Machine-learning estimates.

Crystal & Space group & System & Theory & Result \\
\hline
Ca2ZnSi2O7 & P-421m & - & ML-r2SCAN & strongest infrared line's intensity 1448 km/mol \\
BiCdTe$_2$Cl & P2$_1$/m & temperature: 300 K & ML-r2SCAN+rVV10 & frequency below which heat is carried (50%) 23.4 cm-1 \\
BaV$_2$Cd$_2$Sb$_2$O$_{13}$ & C2/c & - & ML-r2SCAN & bulk over shear modulus 2.45 \\
cubic Cu$_3$VS$_4$ (110)/cubic ScNiSb (110) heterostructure & - & - & ML-r2SCAN+rVV10 with HSE06 band edges & conduction offset (film less substrate) 0.32 eV \\